Calculated results with some random noise added

approximate HSE06 gives a single Ga atom replacing Hf and one Mg atom in place of a host Hf atom on neighbouring sites in Hf0.5Zr0.5O2 in hafnia's polar orthorhombic form, with Hf and Zr in alternate (001) planes (remark: the host may rearrange around Ga_Hf–Mg_Hf(0); the host may rearrange around Ga_Hf–Mg_Hf(-1)) a transition level above valence band (0/-1) of 1.51 eV.

approximate r2SCAN gives the -3 state of vacancy-mediated Ta_Ge (V_Ge partner) in GeO2 in P42/mnm (rutile) a migration barrier (along [0 0 1]) of 4.63 eV.

approximate HSE06 gives the Mg_Ga-S_N pair in wurtzite GaN a binding energy associated with Mg_Ga(-1) + S_N(+1) → Mg_Ga–S_N(0) of 0.54 eV.

approximate HSE06 gives the C_B-Si_B complex in cubic BN a complex binding energy, C_B(-1) + Si_B(+1) → C_B–Si_B(0) of 1.79 eV.